crystal, space group, case, theory, remark, result
GaAs(110) contacted by NiZn, -, -, ML-r2SCAN, -, interface energy 0.99 J/m²
Cu2ZnSiSe3S, P1, temperature: 300, ML-r2SCAN, -, mean lattice thermal conductivity with one isotope of each element at 300 K by the Boltzmann equation in r2SCAN 5.2 W/(m K)
Tm3WO6Cl3, P6_3/m, -, ML-HSE06, 4f levels left out, predicted band gap 4.11 eV
C8H10Br3NO8Pb, P-1, -, ML-r2SCAN+rVV10, -, shear modulus 8.8 GPa
Sr0.5Ca0.5SnO3/SrZr0.25Ti0.75O3 on BaSnO3(001), -, -, an ML model of a dielectric-dependent hybrid with spin–orbit coupling, this method failed a lab check, electron barrier from the first layer into the second 0.14 eV
Mg2PbS4, Fd-3m, -, "ML-r2SCAN+rVV10, without spin-orbit coupling, over all directions", -, mean electron effective mass 0.183 electron masses
Ag2AlF5, Immm, -, ML-r2SCAN, -, static dielectric constant 7.2
hexagonal MnInO3, P6_3cm, -, ML-PBE0, -, static dielectric constant 16.4
AgBO2, P4_2/n, -, ML-DD-RSH-CAM, -, predicted band gap 4.87 eV
Hf2Pd3ZnAl4, P-4m2, -, ML-r2SCAN, -, bulk modulus 139 GPa
PrTeBr, P4/nmm, "(101) face, from the bulk band edges", ML-HSE06, 4f levels left out, ionization potential 5.86 eV
K3UTl3Pd3S9, P-3m1, -, ML-r2SCAN+rVV10, without LO-TO splitting, highest zone-center phonon frequency 366 cm⁻¹